Machine-learning estimates, not calculations

With surrogate r²SCAN+rVV10, we obtain for cubic Ca(111)/hexagonal Si₃N₄(0001) (remark: this method failed a lab check: work of separation) an interfacial work of separation of 3.2 J/m².